ML estimates for real and hypothetical materials (not simulated directly):

When a Zr3Ir/α-Ga2O3(0001) stack is calculated with ML-r2SCAN with HSE06 band edges (remark: this method failed a lab check), the electron injection barrier is 0.02 eV.
When a RuZn3/3C-SiC(110) stack is calculated with ML-r2SCAN with HSE06 band edges (remark: this method failed a lab check), the electron injection barrier is 0.63 eV.
We ran ML-r2SCAN with HSE06 band edges on Hf on 4H-SiC(0001) (remark: this method failed a lab check) and found that its electron injection barrier is 1.06 eV.
When a cobalt/4H-SiC(000-1) stack is calculated with ML-r2SCAN with HSE06 band edges (remark: this method failed a lab check), the electron injection barrier is 1.35 eV.
We ran ML-r2SCAN with HSE06 band edges on a TaCr2/SiGe(110) stack (remark: this method failed a lab check) and found that its electron injection barrier is 0.63 eV.
We ran ML-r2SCAN with HSE06 band edges on a gadolinium disilicide/aluminum nitride (10-10) stack (remark: this method failed a lab check; 4f levels left out) and found that its electron injection barrier is 2.45 eV.
We ran ML-r2SCAN with HSE06 band edges on an indium bismuthide/aluminum nitride (000-1) stack (remark: this method failed a lab check) and found that its electron injection barrier is 3.49 eV.
When a NbNi3/zinc oxide (000-1) stack is calculated with ML-r2SCAN with HSE06 band edges (remark: this method failed a lab check), the electron injection barrier is 0.23 eV.
When an Y5Si3/zinc oxide (10-10) stack is calculated with ML-r2SCAN with HSE06 band edges (remark: this method failed a lab check), the electron injection barrier is -0.25 eV.
When Mo3Ge on InP(001) is calculated with ML-r2SCAN with HSE06 band edges (remark: this method failed a lab check), the electron injection barrier is 0.36 eV.
We ran ML-r2SCAN with HSE06 band edges on a Ti3Au/aluminum arsenide (001) stack (remark: this method failed a lab check) and found that its electron injection barrier is 0.73 eV.
We ran ML-r2SCAN with HSE06 band edges on ZrNi2Si2 on GaSb(110) (remark: this method failed a lab check) and found that its electron injection barrier is 0.34 eV.
When a Lu5Si3/silicon(110) stack is calculated with ML-r2SCAN with HSE06 band edges (remark: this method failed a lab check), the electron injection barrier is 0.34 eV.
When a Pt2Ga3/InGaAs2(110) stack is calculated with ML-r2SCAN with HSE06 band edges (remark: this method failed a lab check), the electron injection barrier is 0.03 eV.
We ran ML-r2SCAN with HSE06 band edges on a VNi3/gallium nitride (10-10) stack (remark: this method failed a lab check) and found that its electron injection barrier is 0.78 eV.
When a Zr3Cu4Si2/aluminum arsenide (001) stack is calculated with ML-r2SCAN with HSE06 band edges (remark: this method failed a lab check), the electron injection barrier is 0.73 eV.
We ran ML-r2SCAN with HSE06 band edges on TaCr2 on β-Ga2O3(001) (remark: this method failed a lab check) and found that its electron injection barrier is 0.13 eV.
We ran ML-r2SCAN with HSE06 band edges on a rhenium trioxide/zinc oxide (000-1) stack (remark: this method failed a lab check) and found that its electron injection barrier is 2.19 eV.
We ran ML-r2SCAN with HSE06 band edges on Cr3Ge on InGaAs2(110) (remark: this method failed a lab check) and found that its electron injection barrier is -0.11 eV.
When a triiron silicide/H-terminated diamond(111) stack is calculated with ML-r2SCAN with HSE06 band edges (remark: this method failed a lab check), the electron injection barrier is 4.87 eV.
We ran ML-r2SCAN with HSE06 band edges on an YPt3/zinc oxide (000-1) stack (remark: this method failed a lab check) and found that its electron injection barrier is 0.05 eV.
When a niobium-germanium/SiGe(110) stack is calculated with ML-r2SCAN with HSE06 band edges (remark: this method failed a lab check), the electron injection barrier is 0.55 eV.
We ran ML-r2SCAN with HSE06 band edges on a HfGa2/β-Ga2O3(001) stack (remark: this method failed a lab check) and found that its electron injection barrier is -0.05 eV.
When an osmium dioxide/gallium arsenide (001) stack is calculated with ML-r2SCAN with HSE06 band edges (remark: this method failed a lab check), the electron injection barrier is 0.78 eV.
When a Pt2Ga3/Ga2AsP(110) stack is calculated with ML-r2SCAN with HSE06 band edges (remark: this method failed a lab check), the electron injection barrier is 1.22 eV.
When a Gd3Si5/F-terminated diamond(001) stack is calculated with ML-r2SCAN with HSE06 band edges (remark: this method failed a lab check; 4f levels left out), the electron injection barrier is 0.79 eV.
When Pd5In3 on Si(111) is calculated with ML-r2SCAN with HSE06 band edges (remark: this method failed a lab check), the electron injection barrier is 0.65 eV.
We ran ML-r2SCAN with HSE06 band edges on ScCu2Ga on c-BN(110) (remark: this method failed a lab check) and found that its electron injection barrier is 2.82 eV.
We ran ML-r2SCAN with HSE06 band edges on a Ni3Sn4/Ga2AsP(001) stack (remark: this method failed a lab check) and found that its electron injection barrier is 1.17 eV.
We ran ML-r2SCAN with HSE06 band edges on a MoRh3/β-Ga2O3(100) stack (remark: this method failed a lab check) and found that its electron injection barrier is 0.64 eV.
We ran ML-r2SCAN with HSE06 band edges on a BaSi6/silicon(001) stack, with interfacial O (remark: this method failed a lab check) and found that its electron injection barrier is 0.59 eV.
When a Ta3B4/diamond(111) stack is calculated with ML-r2SCAN with HSE06 band edges (remark: this method failed a lab check), the electron injection barrier is 4.44 eV.